Machine-learning estimates, not calculations

* MgO (space group Fm-3m), Li on Mg's site next to N on O's site: surrogate HSE06 pair binding energy for Li_Mg× + N_O•••• -> (Li_Mg–N_O)•••• (positive = bound) 2.52 eV
* rutile SnO2 (space group P42/mnm), Br on O's site next to Ta on Sn's site: ML-predicted HSE06 pair binding energy for E_F at midgap (positive = bound) -0.43 eV
* HfZrO4 (space group Pc), interstitial H next to interstitial Li, an ordered alloy: surrogate HSE06 pair binding energy for H_i′ + Li_i′ -> (H_i–Li_i)′′ (positive = bound) 0.36 eV
* C (space group Fd-3m, no. 227), Na interstitial neighboring a Re substitutional: estimated HSE06 pair binding energy for Re_C′ + Na_i• + e⁻ -> (Re_C–Na_i)′ (positive = bound) 2.87 eV
* sinoite (Si2N2O), Si-site Na neighboring Si-site Fe: surrogate HSE06 pair binding energy for Fe_Si′ + Na_Si′ -> (Fe_Si–Na_Si)′′ (positive = bound) 0.23 eV
* zircon-type ZrSiO4, O-site vacancy neighboring Zr-site Sn: ML-estimated HSE06 pair binding energy for E_F at the VBM (positive = bound) 0.16 eV
* zircon-type HfSiO4, Si-site Sc neighboring Si-site B: ML-HSE06 pair binding energy for B_Si• + Sc_Si× -> (B_Si–Sc_Si)• (positive = bound) 1.22 eV
* anatase TiO2 (space group I41/amd, no. 141), Fe interstitial neighboring O-site Se: ML-predicted HSE06 pair binding energy for neutral defects (positive = bound) 0.04 eV
* monoclinic Ga2O3, Ga-site Na neighboring Ga-site Na: estimated HSE06 pair binding energy for neutral defects (positive = bound) 1.92 eV
* m-ZrO2, O-site Ga neighboring Zr-site Ca: estimated HSE06 pair binding energy for E_F at midgap (positive = bound) 1.95 eV
* alpha-SnO, Sn-site Mg neighboring Sn-site B: ML-predicted HSE06 pair binding energy for B_Sn′ + Mg_Sn× -> (B_Sn–Mg_Sn)′ (positive = bound) 0.58 eV
* diamond-cubic Ge (space group Fd-3m), Ga on Ge's site next to Na on Ge's site: ML-HSE06 pair binding energy for Ga_Ge′ + Na_Ge• -> (Ga_Ge–Na_Ge)× (positive = bound) 0.86 eV
* wurtzite ZnO (space group P63mc, no. 186), Zn-site Lu neighboring Zn-site La: surrogate HSE06 pair binding energy for neutral defects (positive = bound) -0.38 eV
* zinc blende GaAs (space group F-43m, no. 216), H interstitial neighboring a Cu interstitial: ML-HSE06 pair binding energy for E_F at midgap (positive = bound) 0.5 eV
* InGaZnO4 (space group P2/m, no. 10), O-site P neighboring Zn-site Ge, an ordered alloy: ML-estimated HSE06 pair binding energy for Ge_Zn•• + P_O′ -> (Ge_Zn–P_O)• (positive = bound) 1.25 eV
* diamond cubic Si (space group Fd-3m, no. 227), C interstitial neighboring a vanadium substitutional: ML-predicted HSE06 pair binding energy for vanadium_Si• + C_i× -> (vanadium_Si–C_i)• (positive = bound) 1.03 eV
* alpha-Al2O3, O-site I neighboring O-site Cl: estimated HSE06 pair binding energy for E_F at midgap (positive = bound) 0.18 eV
* 2H-WS2 (space group P63/mmc), C on S's site next to Mn on W's site: surrogate HSE06 pair binding energy for C_S′ + Mn_W× -> (C_S–Mn_W)′ (positive = bound) 0.42 eV
* rutile GeO2, vanadium interstitial neighboring Ge-site Si: ML-predicted HSE06 pair binding energy for Si_Ge× + vanadium_i× -> (Si_Ge–vanadium_i)× (positive = bound) 0.22 eV
* cuprite Cu2O, Be interstitial neighboring Cu-site K: surrogate HSE06 pair binding energy for K_Cu× + Be_i× -> (K_Cu–Be_i)× (positive = bound) 0.09 eV
* w-AlN, Al-site Sr neighboring Al-site Li: ML-estimated HSE06 pair binding energy for Li_Al× + Sr_Al× -> (Li_Al–Sr_Al)× (positive = bound) 1.58 eV
* hexagonal GaN, Ga-site Y neighboring Ga-site Ge: ML-HSE06 pair binding energy for Ge_Ga• + Y_Ga× -> (Ge_Ga–Y_Ga)• (positive = bound) 0.06 eV
* zinc blende InP, In-site Sc neighboring In-site Nb: surrogate HSE06 pair binding energy for Nb_In× + Sc_In× -> (Nb_In–Sc_In)× (positive = bound) 0.03 eV
* zinc blende AlAs, interstitial As neighboring Al-site Ga: ML-estimated HSE06 pair binding energy for E_F at the CBM (positive = bound) 0.2 eV